About these data: all values are estimated by a machine-learned model of the named method and are neither calculated nor measured. Some random noise has been added.

Evaluating the binding energy (positive if they attract) (between neutral defects) for the sodium-gold pair (Na(i)–Au(Ge)) in α-germanium with ML-estimated hybrid DFT (HSE06) gives 1.11 eV.
What does ML-estimated hybrid DFT (HSE06) give for the binding energy (positive if they attract) (between neutral defects) of a substitutional F impurity at the O site neighboring Ru at an interstitial site in cubic Sc2O3 (Ia-3, no. 206)? -0.3 eV.
As for $\mathrm{V_{Si}}$-$\mathrm{Bi_{Si}}$ in hafnon (HfSiO$_4$), the binding energy (positive if they attract) (between neutral defects) with ML-estimated hybrid DFT (HSE06) comes out at about 5.62 eV.
The predicted segregation energy (negative when the best interface site is more stable than a site inside the semiconductor) for Sn substituting for Si located at the Si(001)/GdSi2 (ThSi2 type) boundary (remark: an idealized interface), using ML-estimated DFT (r2SCAN), is about -0.7 eV.
